Values estimated by a neural network for materials that may not exist (not first-principles results):

With ML-r2SCAN, quasi-harmonic to first order, we obtain for PtAgAu4 in Cmcm a r²SCAN orientation-averaged coefficient of linear thermal expansion at 300 K of 15.8 ×10⁻⁶ K⁻¹.